A (111)-oriented surface of Hf$_{3}$Tl$_{2}$F$_{16}$ (I-42d, #122) was studied in ML-r2SCAN meta-GGA, where its estimated band gap at the surface equals 2.7 eV.

A (0001)-oriented surface of RbY(SeO$_{4}$)$_{2}$ (P-3m1, #164) was studied in ML-r2SCAN+rVV10, where its estimated band gap at the surface equals 4.7 eV.

A (100)-oriented surface of trirutile nickel tantalate was studied in ML-r2SCAN+U, where its estimated band gap at the surface equals 3.0 eV.

Within ML-r2SCAN meta-GGA, a (100)-oriented surface of SrTi$_{2}$O$_{5}$ (Pnma, #62) is found to have an estimated band gap at the surface of 3.2 eV.

Within ML-r2SCAN+rVV10, a (001)-oriented surface of Sr$_{5}$P$_{4}$ (Pnma, #62) is found to have an estimated band gap at the surface of 0.8 eV.

The (001) surface of KLiPdF5 (P2/m) was studied in ML-r2SCAN meta-GGA, where its estimated band gap at the surface equals 0.9 eV.

A (001)-oriented surface of BaCo(CS$_{3}$)$_{2}$ (P-1, #2) was studied in ML-r2SCAN+U, where its estimated band gap at the surface equals 0.8 eV.

Within ML-r2SCAN meta-GGA, a (010)-oriented surface of BaCa$_{2}$O$_{3}$ (Immm, #71) is found to have an estimated band gap at the surface of 2.8 eV.

A (11-2)-oriented surface of CdInF$_{5}$ (C2/c, #15) was studied in ML-r2SCAN+U, where its estimated band gap at the surface equals 3.5 eV.

A (114)-oriented surface of SrSiB$_{2}$O$_{6}$ (P-4m2, #115) was studied in ML-r2SCAN meta-GGA, where its estimated band gap at the surface equals 5.4 eV.

Within ML-r2SCAN meta-GGA, a (31-2)-oriented surface of K$_{3}$NbO$_{4}$ (C2/c, #15) is found to have an estimated band gap at the surface of 4.0 eV.

Within ML-r2SCAN+U, a (211)-oriented surface of Sr$_{2}$WO$_{5}$ (I4/m, #87) is found to have an estimated band gap at the surface of 3.2 eV.

A (0001)-oriented surface of Tl$_{2}$TcF$_{6}$ (P-3m1, #164) was studied in ML-r2SCAN meta-GGA, where its estimated band gap at the surface equals 2.6 eV.

Within ML-r2SCAN+U, a (0001)-oriented surface of Fe$_{2}$InF$_{9}$ (P-3m1, #164) is found to have an estimated band gap at the surface of 2.3 eV.

Within ML-r2SCAN meta-GGA, the (11-2) surface of La5Ta2O12 (C2/m) is found to have an estimated band gap at the surface of 0.9 eV.

A (1-10)-oriented surface of VFe$_{3}$Si$_{2}$RuO$_{14}$ (P-1, #2) was studied in ML-r2SCAN+U, where its estimated band gap at the surface equals 0.5 eV.

Within ML-r2SCAN+rVV10, a (10-1)-oriented surface of Ba$_{2}$SiPo$_{2}$Se$_{2}$ (P2$_{1}$/m, #11) is found to have an estimated band gap at the surface of 1.2 eV.

Within ML-r2SCAN+rVV10, a (110)-oriented surface of K$_{4}$Ga(P$_{2}$S$_{6}$)$_{2}$ (C2/c, #15) is found to have an estimated band gap at the surface of 2.2 eV.

A (111)-oriented surface of Ca$_{5}$V$_{2}$Ga$_{6}$O$_{19}$ (P2$_{1}$, #4) was studied in ML-r2SCAN meta-GGA, where its estimated band gap at the surface equals 2.6 eV.

Within ML-r2SCAN+U, the (101) surface of MnBa2O4 (I41/a) is found to have an estimated band gap at the surface of 0.9 eV.

A (10-10)-oriented surface of Sr$_{3}$Mg$_{2}$Cu$_{2}$Sb$_{4}$ (P-3m1, #164) was studied in ML-r2SCAN+rVV10, where its estimated band gap at the surface equals 0.4 eV.

Within ML-r2SCAN+rVV10, the (010) surface of Ag2GeS3 (Cmc21) is found to have an estimated band gap at the surface of 1.0 eV.

A (021)-oriented surface of plutonium(IV) oxide (PuO$_{2}$) (Pbca, #61) was studied in ML-r2SCAN+rVV10, where its estimated band gap at the surface equals 0.8 eV.

Within ML-r2SCAN meta-GGA, the (131) surface of Sr5Mg7Hg3O15 (C2/m) is found to have an estimated band gap at the surface of 1.8 eV.